Zn$_{2}$SiS$_{3}$(010) surface (space group Cmc2$_{1}$); ML-r²SCAN; surface energy 0.41 J/m2
O-terminated diamond(100) contacted by Pt; ML-r²SCAN with HSE06 band edges (remark: this method failed a lab check); electron barrier 2.30 eV
glassy AlMgO$_{x}$ (Al:Mg = 73:27); an ML model of a learned potential; density 2.87 g/cm³
Y$_{2}$CuGaGe$_{2}$ (space group Imm2); ML-r²SCAN; predicted band gap 0.00 eV
Pnma Nb2C(100) on I-42d ZnSiAs2(110); ML-r²SCAN+rVV10 (remark: this method failed a lab check); work of separation 2.71 J/m²
MgNiHgF6 (space group R32); ML-r²SCAN+U+rVV10; predicted band gap 2.74 eV
KIn$_{4}$CoTe$_{5}$Au$_{8}$ (space group P$\bar{6}$m2); ML-HSE06; predicted band gap 0.00 eV
Cr2O3 (space group C2/c), (100) surface, from the bulk band edges; ML-HSE06; ionization energy 6.14 eV
SmNiB$_{4}$ (space group Pbam); ML-r²SCAN (remark: 4f levels left out); predicted band gap 0.00 eV
SrCaZn$_{3}$ (space group Cmcm); ML-r²SCAN; predicted band gap 0.00 eV
NiB2TiO6 (space group R3), neutral O vacancy, O-rich; ML-r²SCAN+U; defect formation energy 6.06 eV
glassy SiTiBSrO$_{x}$ (Si:Ti:B:Sr = 39:26:18:17); ML-r²SCAN+rVV10 (remark: a learned potential made the glass); Young's modulus 63 GPa
amorphous SiO$_{2}$/HfO$_{2}$ with a mixed-oxide dipole layer (50% Al, 50% Gd); ML-r²SCAN (remark: a learned potential made the glass; this method failed a lab check; the HfO2 is largely crystalline); threshold shift -0.207 V
glassy SiKPO$_{x}$ (Si:K:P = 63:25:12); ML-r²SCAN+rVV10 (remark: a learned potential made the glass); Young's modulus 39.3 GPa
ScSiBO$_{5}$ (space group P3$_{1}$); ML-GW (G0W0@r²SCAN); predicted band gap 7.81 eV
junction between KTa$_{x}$Nb$_{1-x}$O$_{3}$ (x = 0.75) and SrZrO$_{3}$ (substrate: Ca$_{0.5}$Pb$_{0.5}$SnO$_{3}$(001)); an ML model of a dielectric-dependent hybrid+SOC (remark: this method failed a lab check); electron barrier from the first layer into the second 2.10 eV
NaGe$_{3}$N$_{4}$(100) surface (space group Aea2); ML-r²SCAN; ionization energy 4.86 eV
CoSi$_{2}$(110) contact to ML phosphorene; ML-r²SCAN+rVV10; unrelaxed work of separation 1.93 J/m²
film of crystalline Ta$_{3}$TiN$_{4}$ on a-ZrO$_{2}$; ML-r²SCAN (remark: a learned potential made the glass; this method failed a lab check); effective work function 3.97 eV
rhombohedral MgTiO$_{3}$(0001) covered by full-Heusler Co$_{2}$FeAl(110); ML-r²SCAN+rVV10 (remark: this method failed a lab check); work of separation 0.88 J/m²
rhombohedral B$_{6}$As(0001) deposited on orthorhombic Sr$_{3}$P$_{4}$(110); ML-r²SCAN+rVV10 with HSE06 band edges; valence offset (film less substrate) -1.25 eV
film of Rh$_{3}$Zn on a-ZrO$_{2}$; ML-r²SCAN (remark: a learned potential made the glass); unrelaxed work of separation 1.58 J/m²
MnInWO$_{6}$(110) surface (space group P4$_{2}$nm); ML-r²SCAN; surface energy 0.75 J/m2
K$_{20}$Si$_{5}$Sn$_{3}$Pb$_{2}$Se$_{30}$ (space group P$\bar{1}$); ML-HSE06; electronic permittivity 4.36